ML-DD-RSH-CAM gives a missing Co atom (VCo) in sodium cobalt iridium sulfide Na4CoIr3S8 (R-3m) (remark: further charges may be stable) an acceptor ionization energy (0/1-) of 0.83 eV. ML-r²SCAN gives the (100) surface of K3Y4ZrSnTe9 (Pnma) a WF of 3.22 eV. ML-r2SCAN+rVV10 predicts that bilayer LuBr(OH)2 (group 62) (remark: this method failed a lab check) has a work of adhesion (Wad) of 0.747 J/m^2. ML-r2SCAN and r2SCAN+rVV10 gives SnP4N2H4Cl2 (C2/m) a static εr of 8.7. ML-r2SCAN+U+rVV10 gives the (10-2) surface of Fe8TaO4(PO4)7 (P1) a surface energy γ of 0.57 J/m^2. ML-HSE06 predicts that an As antisite on the B site (AsB) in K3BAs2 (C2/c) (remark: further charges may be stable) has an acceptor ionization energy (0/1-) of 1.77 eV. ML-r2SCAN+rVV10 with HSE06 band edges predicts that the NiSi2(110)/GeSe monolayer junction (remark: this method failed a lab check) has an electron Schottky barrier of 1.09 eV. ML-r²SCAN predicts that Cs3La2TaV2O12 (P21/c) (remark: without LO-TO splitting) has an ω_max(Γ) of 950 cm-1. ML-r²SCAN gives amorphous Si53Ba28S12Ge7 oxide (remark: a learned potential made the glass) a DC dielectric constant of 7.5. ML-HSE06 gives Ni on W's site in WN2 (Pbcn) (remark: further charges may be stable) an acceptor ionization energy (0/1-) of 0.50 eV. ML-HSE06 predicts that Cs3CdNi2F9 (P-3m1) has an estimated bandgap of 6.04 eV. ML-HSE06 predicts that a (100)-oriented surface of BaTeO4 (barium tellurate) (P21/c) (from the bulk band edges) has a VBM depth below vacuum of 6.01 eV. ML-HSE06 on a learned potential's paths predicts that v_S migration in Ta6SI14O (C2/c) (ion charge: 2, path: the easiest) has a barrier height for migration of 2.01 eV. ML-r²SCAN predicts that the gallium iron oxide GaFeO3 (C2/m) has a high-frequency dielectric constant ε∞ of 4.84. ML-r²SCAN predicts that Ti5SiO12 (151) (Cmmm) has a surface energy γ of 0.85 J/m^2. ML-PBEsol predicts that a (10-1)-oriented surface of Nd2IrZn intermetallic (P21/m) has a surface energy γ of 0.94 J/m^2. ML-r2SCAN+rVV10 gives CuMgBeAlS4 (P21/c) a bulk modulus of 77 GPa. ML-r²SCAN predicts that the (211) surface of TaNb2Ir3 (P4/mmm) has a WF of 4.29 eV. ML-r2SCAN+rVV10 gives P63/mcm Mn5Ge3(10-10) on F-43m GaAs(100), fit 4 (remark: this method failed a lab check) an ideal work of separation (W_sep) of 1.91 J/m^2. ML-r2SCAN on a learned potential's paths gives Sc_i diffusion in YScH2O2 (P-4m2) (ion charge: 2, path: the easiest) a barrier height for migration of 1.84 eV. ML-r2SCAN+rVV10 predicts that cubic KMgF3(100) deposited on tetragonal MnF2(100) (remark: this method failed a lab check) has an ideal work of separation (W_sep) of 0.70 J/m^2. ML-r²SCAN gives Hf7TiO16 (Cmc21) a high-frequency dielectric constant ε∞ of 4.72. ML-r2SCAN+rVV10 gives a Zn(0001) coating on YSi(010) (remark: this method failed a lab check) a separation work of 1.82 J/m^2. ML-r2SCAN+rVV10 with HSE06 band edges predicts that CoAl(110) on KBr(001) (rock salt structure) has an electron Schottky barrier of 2.65 eV.